Rough figures, taken from calculations and perturbed at random

Compound & Space group & System & Theory & Binding energy (positive if they attract) (F_O(+1) + Hf_Al(+1) → F_O–Hf_Al(+2)) [eV] \\
\hline
rhombohedral LaAlO3 & R-3c & F on O's site next to Hf on Al's site & approximate HSE06 & -0.82 \\